{"compound": "amorphous Al42La41Si17 oxide", "method": "ML-r2SCAN meta-GGA", "remark": "a learned potential made the glass", "formation energy [eV per atom]": -3.37}
{"compound": "In₂AsP(001)/RuZn₃ interface", "method": "ML-r2SCAN with HSE06 band edges", "remark": "this method failed a lab check", "Schottky barrier Φn [eV]": -0.09}
{"compound": "Tl₃ErY₂S₆", "space_group": "#160", "method": "ML-r2SCAN and r2SCAN+rVV10", "static dielectric constant": 22.7}
{"compound": "Al₅Fe₂Ge₃", "space_group": "#8", "method": "ML-r2SCAN, quasi-harmonic to first order", "r²SCAN orientation-averaged coefficient of linear thermal expansion at room temperature [10⁻⁶/K]": 13.2}
{"compound": "Cd₀.₈₇₅Zn₀.₁₂₅S/GaSb₀.₉₃₇₅As₀.₀₆₂₅ heterostructure on Cd₀.₅₆₂₅Mg₀.₄₃₇₅S(001)", "method": "ML-HSE06+SOC", "remark": "this method failed a lab check", "conduction-band edge of GaAs₀.₀₆₂₅Sb₀.₉₃₇₅ above that of Zn₀.₁₂₅Cd₀.₈₇₅S [eV]": 0.66}
{"compound": "NiAl(110) (Pm3̄m)/Y₂O₃(110) (Ia3̄)", "method": "ML-r2SCAN+rVV10 with HSE06 band edges", "remark": "this method failed a lab check", "Schottky barrier Φn [eV]": 1.78}
{"compound": "CaGa on amorphous ZrO2", "method": "ML-r2SCAN meta-GGA", "remark": "a learned potential made the glass; this method failed a lab check", "Φm,eff [eV]": 3.54}
{"compound": "SbHf₃N₄", "space_group": "#65", "method": "ML-r2SCAN meta-GGA", "bulk modulus [GPa]": 178}
{"compound": "ZnS(001)/Mg₃La interface", "method": "ML-r2SCAN meta-GGA", "interfacial energy γ [J m⁻²]": -1.84}
{"compound": "Mo₃Na₂CsO₆", "space_group": "#58", "method": "ML-r2SCAN+U", "predicted bandgap [eV]": 2.40}
{"compound": "SnOFCl", "space_group": "#12", "method": "ML-r2SCAN meta-GGA", "ε∞ (r2SCAN)": 3.08}
{"compound": "amorphous Sr33Al27Mg26La14 oxide", "method": "ML-r2SCAN with HSE06's shift", "remark": "a learned potential made the glass; this method failed a lab check", "predicted band gap energy by the Tauc method [eV]": 4.96}
{"compound": "amorphous As73La24Ti3 oxynitride with 35% N", "method": "an ML model of a learned potential", "density [g/cm3]": 4.81}
{"compound": "Al₃GaO₆", "space_group": "#148", "system": "F in an interstitial position", "method": "an ML model of the study of a defect (r2SCAN, against HSE06's band edges)", "remark": "further charges may be stable", "ΔHf of the defect at EF = E_VBM + Eg/2 in its most favorable growth limit [eV]": 4.76}
{"compound": "IrRu₂Nb₃", "space_group": "#65", "system": "(010) surface plane", "method": "ML-DFT (PBEsol)", "surface energy γ [J m⁻²]": 2.47}
{"compound": "Al(NO₃)(SeO₄)·7H₂O", "space_group": "#2", "method": "ML-r2SCAN+rVV10", "G-modulus [GPa]": 13.8}
{"compound": "BaS₂V₂O₈", "space_group": "#152", "method": "ML-r2SCAN+U", "heat of formation [eV per atom]": -2.21}
{"compound": "Se", "space_group": "P63/mmc", "system": "dilute Sb solute", "method": "ML-r2SCAN+rVV10", "heat of solution with respect to the pure elemental solute [eV]": -0.32}
{"compound": "Ba₃P₁₄(010) (P2₁/c) on SiO₂(011̄1) (P3₂21), fit 2", "method": "ML-r2SCAN+rVV10 with HSE06 band edges", "valence-band edge of Ba₃P₁₄ above that of SiO₂ [eV]": 3.78}
{"compound": "alpha-lanthanum metaborate", "system": "O-site Cl, optimal growth conditions for forming the defect", "method": "ML-r2SCAN with HSE06 band edges", "remark": "further charges may be stable", "defect formation energy with EF halfway between the VBM and CBM [eV]": 2.19}
{"compound": "Y2Sc3Cu3Pd6Pt", "space_group": "Fmmm", "method": "ML-r2SCAN meta-GGA", "Drude plasma energy ħΩ_p [eV]": 3.31}
{"compound": "Cu₂Ti₃C₂", "space_group": "#166", "system": "(011̄2) surface plane", "method": "ML-r2SCAN meta-GGA", "surface energy γ [J m⁻²]": 1.94}
{"compound": "Ti₃Hf₆Li₆Te₁₄Se₇", "space_group": "#146", "method": "ML-r2SCAN+rVV10", "heat of formation [eV per atom]": -1.15}
{"compound": "Ag₂PbSe₂", "space_group": "#2", "method": "ML-r2SCAN+rVV10", "me* [m_e]": 0.32}
{"compound": "Ba2Au2C", "space_group": "P-3m1", "method": "ML-r2SCAN meta-GGA", "bulk modulus [GPa]": 39.4}
{"compound": "LiGeBO₄", "space_group": "#82", "system": "(001) surface plane", "method": "ML-r2SCAN meta-GGA", "ionisation energy [eV]": 7.23}
{"compound": "amorphous SiO₂/HfO₂ with a mixed-oxide dipole layer (75% Nd, 25% Ba)", "method": "ML-r2SCAN meta-GGA", "remark": "a learned potential made the glass; this method failed a lab check; the HfO2 is largely crystalline", "ΔVT [V]": -0.848}
{"compound": "AcHS", "space_group": "P63/mmc", "system": "S on H's site, in the growth that favours it most", "method": "ML-r2SCAN+rVV10 with HSE06 band edges", "remark": "further charges may be stable", "defect formation energy with EF halfway between the VBM and CBM [eV]": 1.29}
{"compound": "film of HfN(100) (Fm3̄m) on ZnIn₂Se₄(100) (I4̄)", "method": "ML-r2SCAN+rVV10", "remark": "this method failed a lab check", "ideal work of separation [J m⁻²]": 1.33}
{"compound": "Pd₂MgY₃", "space_group": "#123", "method": "ML-r2SCAN meta-GGA", "predicted bandgap [eV]": 0.00}
{"compound": "TaZrCu₆Te₇Cl", "space_group": "#160", "system": "temperature: 300", "method": "ML-r2SCAN meta-GGA", "average lattice thermal conductivity κL at room temperature without isotope scattering (Boltzmann transport equation, r2SCAN) [W/m-K]": 2.03}
{"compound": "V₂CSe₂", "space_group": "#166", "system": "Se vacancy diffusion, path: the easiest", "method": "ML-r2SCAN on a learned potential's paths", "migration energy ΔEm [eV]": 1.57}